Rough figures, taken from calculations and perturbed at random

Q: What does approximate HSE06 give for a vacancy of Si next to interstitial H in ZrSiO4 in I41/amd (remark: the host may rearrange around v_Si–H_i(0); the host may rearrange around v_Si(-1); v_Si can rearrange into a lower defect)?
A: The binding energy Eb for V_Si^{-1} + H_i^{+1} -> (V_Si-H_i)^{0} (energy released on pairing) is 2.28 eV.

Q: What does approximate HSE06 give for a native N interstitial (N_i) in wurtzite gallium mononitride in P6_3mc?
A: The transition level ε(+1/0) measured from the VBM is 1.54 eV.

Task: estimate the approximate HSE06 result for the C-Sn pair (C_Si–Sn_Si) in alpha-quartz silicon(IV) oxide (remark: the host may rearrange around C_Si–Sn_Si(-1)).
Answer: binding energy Eb for C_Si^{0} + Sn_Si^{-1} -> (C_Si-Sn_Si)^{-1} (energy released on pairing) 0.94 eV

Task: estimate the approximate HSE06 result for C on O's site next to Zr on Al's site in alpha-Al2O3 in R-3c.
Answer: acceptor ionization energy (0/-1) 5.4 eV